A fitted model's guesses for possibly hypothetical materials (not calculations)

Calculations on melt-quenched amorphous Si₀.₆La₀.₂₄Mg₀.₁₆O₀.₁₂N₁.₀₇ with ML-r²SCAN+rVV10 (remark: a learned potential made the glass) yield an elastic modulus (E) of 154 GPa.
With ML-r²SCAN+rVV10 with HSE06 band edges, we obtain for the MoSe₂ monolayer/RuAl (110) interface (remark: this method failed a lab check) an n-type barrier height of 0.8 eV.